Estimated by a model fitted to DFT

- zinc-blende ZnSe (F-43m), vacancy of Zn next to interstitial Ni: estimated DFT-HSE06 pairing energy (isolated defects minus complex) for E_F at midgap 1.37 eV
- 4H-SiC, (P_{C} + Cl_{Si}) complex: ML-estimated DFT-HSE06 pairing energy (isolated defects minus complex) for neutral defects 2.22 eV